Surrogate-model predictions

Crystal  Method  Remark  Work of separation [J/m²]
P4/mmm CoPt(001)/Pnma NaMgF3(010)  surrogate r2SCAN+rVV10  this method failed a lab check: work of separation  0.83
Fm-3m LaSb(100)/P-6m2 MoC(10-10)  surrogate r2SCAN+rVV10  -  1.81
Pm-3m NdZn(110) on I41/amd TiO2(112)  surrogate r2SCAN+rVV10  this method failed a lab check: work of separation  1.78
R-3m Bi2Te2Se(0001)/I-42d AgGaTe2(101)  surrogate r2SCAN+rVV10  -  0.23